Surrogate-model predictions

Q: What does surrogate DFT-HSE06 give for the lanthanum-vacancy pair (La_Al–V_N) in 2H-aluminum nitride?
A: The binding energy Eb (positive if bound) for EF at midgap is 1.44 eV.

Task: estimate the ML-predicted DFT-HSE06 result for the nitrogen-sodium pair (N_O–Naᵢ) in hafnon (hafnium silicate).
Answer: binding energy Eb (positive if bound) for (N_O–Naᵢ)× formed from N_O′ + Naᵢ• 0.73 eV

Q: What does estimated DFT-HSE06 give for the rhenium-titanium pair (Re_Mo–Ti_Mo) in 2H-molybdenum disulfide?
A: The binding energy Eb (positive if bound) for (Re_Mo–Ti_Mo)× formed from Re_Mo• + Ti_Mo′ is 0.44 eV.

Task: estimate the estimated DFT-HSE06 result for the bismuth-copper pair (Bi_Si–Cuᵢ) in diamond cubic silicon.
Answer: binding energy Eb (positive if bound) for EF at midgap -0.39 eV

Task: estimate the estimated DFT-HSE06 result for the strontium-vacancy pair (Sr_Al–V_Al) in α-alumina [R-3c].
Answer: binding energy Eb (positive if bound) for (Sr_Al–V_Al)′ formed from Sr_Al′ + V_Al× 1.99 eV

Task: estimate the surrogate DFT-HSE06 result for the selenium-vacancy pair (Se_N–V_N) in cubic boron nitride [F-43m].
Answer: binding energy Eb (positive if bound) for (Se_N–V_N)•• formed from Se_N• + V_N• -0.27 eV

Q: What does estimated DFT-HSE06 give for the lanthanum-tantalum pair (La_Ga–Ta_Ga) in hexagonal gallium nitride?
A: The binding energy Eb (positive if bound) for (La_Ga–Ta_Ga)• formed from La_Ga× + Ta_Ga• is 0.28 eV.

Q: What does surrogate DFT-HSE06 give for Sn on C's site next to interstitial Li in C [Fd-3m]?
A: The binding energy Eb (positive if bound) for (Sn_C–Liᵢ)× formed from Sn_C× + Liᵢ× is 1.37 eV.

Task: estimate the surrogate DFT-HSE06 result for the indium-oxygen pair (In_Hf–Oᵢ) in baddeleyite-type hafnium oxide.
Answer: binding energy Eb (positive if bound) for (In_Hf–Oᵢ)• formed from In_Hf′ + Oᵢ•• 0.93 eV

Task: estimate the surrogate DFT-HSE06 result for Mg on La's site next to Zr on La's site in hexagonal La2O3 [P-3m1].
Answer: binding energy Eb (positive if bound) for EF at the CBM 0.19 eV

Task: estimate the ML-predicted DFT-HSE06 result for the rhenium-carbon pair (Re_Zr–Cᵢ) in monoclinic HZO [Pc] (alloy in an ordered configuration).
Answer: binding energy Eb (positive if bound) for EF at the CBM 0.08 eV

Task: estimate the ML-DFT-HSE06 result for Ba on Zr's site next to Hf on Zr's site in monoclinic ZrO2 [P21/c].
Answer: binding energy Eb (positive if bound) for (Ba_Zr–Hf_Zr)× formed from Ba_Zr× + Hf_Zr× 0.04 eV

Task: estimate the ML-estimated DFT-HSE06 result for F on Sb's site next to Lu on Ga's site in zinc-blende GaSb [F-43m].
Answer: binding energy Eb (positive if bound) for (F_Sb–Lu_Ga)′′ formed from F_Sb′′ + Lu_Ga× 1.09 eV

Q: What does surrogate DFT-HSE06 give for In on Y's site next to interstitial H in cubic Y2O3 [Ia-3]?
A: The binding energy Eb (positive if bound) for (In_Y–Hᵢ)′′′ formed from In_Y′′ + Hᵢ′ is -0.48 eV.

Q: What does estimated DFT-HSE06 give for the hafnium-lanthanum pair (Hf_Zn–La_In) in monoclinic IGZO [P2/m] (alloy in an ordered configuration)?
A: The binding energy Eb (positive if bound) for neutral pair from neutral constituents is 0.14 eV.

Task: estimate the estimated DFT-HSE06 result for the barium-tellurium pair (Ba_Si–Te_O) in sinoite (disilicon dinitride oxide).
Answer: binding energy Eb (positive if bound) for EF at the VBM 3.75 eV

Q: What does surrogate DFT-HSE06 give for the zirconium-hydrogen pair (Zr_W–Hᵢ) in 2H-tungsten diselenide?
A: The binding energy Eb (positive if bound) for (Zr_W–Hᵢ)′ formed from Zr_W′′ + Hᵢ• is 1.12 eV.

Task: estimate the surrogate DFT-HSE06 result for the lithium-fluorine pair (Li_C–Fᵢ) in 4H-silicon carbide.
Answer: binding energy Eb (positive if bound) for (Li_C–Fᵢ)′′ formed from Li_C′ + Fᵢ′ 1.61 eV

Q: What does surrogate DFT-HSE06 give for Mg on In's site next to Ta on In's site in zinc-blende InP [F-43m]?
A: The binding energy Eb (positive if bound) for (Mg_In–Ta_In)× formed from Mg_In′ + Ta_In• is 0.3 eV.

Task: estimate the ML-estimated DFT-HSE06 result for the iodine-gallium pair (I_O–Gaᵢ) in β-gallium oxide [C2/m].
Answer: binding energy Eb (positive if bound) for (I_O–Gaᵢ)•• formed from I_O• + Gaᵢ• -0.22 eV

Q: What does ML-predicted DFT-HSE06 give for the carbon-beryllium pair (C_Ge–Beᵢ) in diamond-cubic germanium?
A: The binding energy Eb (positive if bound) for (C_Ge–Beᵢ)× formed from C_Ge× + Beᵢ× is 0.95 eV.

Task: estimate the ML-estimated DFT-HSE06 result for the indium-oxygen pair (In_Al–O_As) in cubic aluminum arsenide.
Answer: binding energy Eb (positive if bound) for (In_Al–O_As)′ formed from In_Al× + O_As′ 0.7 eV

Task: estimate the ML-DFT-HSE06 result for the beryllium-magnesium pair (Be_Si–Mg_Si) in β-silicon nitride.
Answer: binding energy Eb (positive if bound) for (Be_Si–Mg_Si)′′ formed from Be_Si′ + Mg_Si′ 0.2 eV

Task: estimate the ML-DFT-HSE06 result for the silver-cadmium pair (Ag_Ga–Cd_In) in CuAu-type GaInAs₂ (alloy in an ordered configuration).
Answer: binding energy Eb (positive if bound) for (Ag_Ga–Cd_In)′′ formed from Ag_Ga′ + Cd_In′ -0.21 eV

Task: estimate the ML-estimated DFT-HSE06 result for the vacancy-lithium pair (V_O–Liᵢ) in α-quartz silica [P3₂21].
Answer: binding energy Eb (positive if bound) for (V_O–Liᵢ)× formed from V_O× + Liᵢ× 1.42 eV

Q: What does ML-estimated DFT-HSE06 give for the sulfur-beryllium pair (S_P–Beᵢ) in zinc-blende gallium phosphide [F-43m]?
A: The binding energy Eb (positive if bound) for (S_P–Beᵢ)••• formed from S_P• + Beᵢ•• is -1.08 eV.

Q: What does ML-predicted DFT-HSE06 give for the germanium-silicon pair (Ge_Ga–Si_As) in zinc-blende gallium arsenide [F-43m]?
A: The binding energy Eb (positive if bound) for EF at the CBM is 0.58 eV.

Task: estimate the surrogate DFT-HSE06 result for the molybdenum-carbon pair (Mo_In–Cᵢ) in c-indium oxide.
Answer: binding energy Eb (positive if bound) for neutral pair from neutral constituents 1.54 eV

Task: estimate the surrogate DFT-HSE06 result for the carbon-phosphorus pair (C_Ge–P_Ge) in zinc-blende SiGe (alloy in an ordered configuration).
Answer: binding energy Eb (positive if bound) for EF at the VBM -0.13 eV

Task: estimate the ML-DFT-HSE06 result for the lanthanum-tantalum pair (La_Sn–Ta_Sn) in rutile tin dioxide.
Answer: binding energy Eb (positive if bound) for EF at the CBM 0.74 eV

Q: What does estimated DFT-HSE06 give for the carbon-phosphorus pair (C_Ge–P_Ge) in quartz-type germanium dioxide?
A: The binding energy Eb (positive if bound) for Fermi level at the host's own trapped hole's level is -0.18 eV.

Task: estimate the estimated DFT-HSE06 result for the sulfur-nitrogen pair (S_O–Nᵢ) in zincite (zinc oxide).
Answer: binding energy Eb (positive if bound) for (S_O–Nᵢ)• formed from S_O× + Nᵢ• 0.15 eV